Estimates for ideal, clean interfaces

Within ML-predicted r²SCAN+rVV10, Fd-3m YRh2(100) on Fd-3m Bi2Ru2O7(100) is found to have a work of separation of 4.7 J/m².